Crystal & Theory & Remark & Formation energy per atom [eV atom⁻¹] \\
\hline
non-crystalline Si₀.₄₄Mg₀.₄Ta₀.₁₆O₁.₆₈ & ML-r2SCAN & a learned potential made the glass & -2.93 \\
amorphous Si50Al39Sc11 oxide & ML-r2SCAN & a learned potential made the glass & -3.06 \\
non-crystalline Mg₀.₄₆Si₀.₃₆Ta₀.₁₈O₁.₆₃ & ML-r2SCAN & a learned potential made the glass & -2.94 \\
non-crystalline Ge₄₄Sb₂₃Se₁₇Te₁₆ & ML-r2SCAN+D3 & a learned potential made the glass & 0.01 \\
non-crystalline Ge₁₇Se₆₂Si₂₁ & ML-r2SCAN+D3 & a learned potential made the glass & -0.29 \\
amorphous Si86Sc14 oxynitride with 18% N & ML-r2SCAN & a learned potential made the glass & -2.61 \\
non-crystalline Ga₂₀Se₃₇Si₄₃ & ML-r2SCAN+D3 & a learned potential made the glass & -0.28 \\
non-crystalline As₅₅Se₉Te₃₆ & ML-r2SCAN+D3 & a learned potential made the glass & 0.11 \\
amorphous Ge13Sb8As10Se27Te42 & ML-r2SCAN+D3 & a learned potential made the glass & -0.01 \\
amorphous Ge33Sb19Se28Te20 & ML-r2SCAN+D3 & a learned potential made the glass & -0.03 \\
non-crystalline Si₀.₅₃Ta₀.₂₄Ti₀.₂₃O₂.₁₂ & ML-r2SCAN & a learned potential made the glass & -2.94 \\
non-crystalline S₇₄Te₂₆ & ML-r2SCAN+D3 & a learned potential made the glass & 0.08 \\
non-crystalline Si₀.₄₃Sc₀.₃₁Sr₀.₂₆O₁.₅₈₅ & ML-r2SCAN & a learned potential made the glass & -3.30 \\
non-crystalline Si₀.₄₆Ta₀.₂₅Sc₀.₂₁Al₀.₀₈OxNy (N/(N+O) = 0.23) & ML-r2SCAN & a learned potential made the glass & -2.60 \\
non-crystalline N₁₇Sb₂₁Te₆₂ & ML-r2SCAN+D3 & a learned potential made the glass & -0.08 \\
non-crystalline Si₀.₈₅Sr₀.₁₅OxNy (N/(N+O) = 0.28) & ML-r2SCAN & a learned potential made the glass & -2.39 \\
amorphous Al2O3/Y2O3-doped SiO2 (10.1 mol% Al2O3 and 8.9 mol% Y2O3) & ML-r2SCAN & a learned potential made the glass & -3.07 \\
non-crystalline As₃₄Ga₂₃S₇Se₇Te₂₉ & ML-r2SCAN+D3 & a learned potential made the glass & -0.17 \\
amorphous As17Te6Se70S7 & ML-r2SCAN+D3 & a learned potential made the glass & 0.05 \\
amorphous Te50Al34Mg16 oxynitride with 24% N & ML-r2SCAN & a learned potential made the glass & -1.82 \\
amorphous Si49Ta27Sc16Mg8 oxynitride with 16% N & ML-r2SCAN & a learned potential made the glass & -2.70 \\
non-crystalline Si₀.₆₉Y₀.₂₅Ta₀.₀₆OxNy (N/(N+O) = 0.23) & ML-r2SCAN & a learned potential made the glass & -2.65 \\
amorphous Al42Se33Mg15Y10 oxide & ML-r2SCAN & a learned potential made the glass & -2.63 \\
amorphous Si48Al37Y15 oxynitride with 36% N & ML-r2SCAN & a learned potential made the glass & -2.39 \\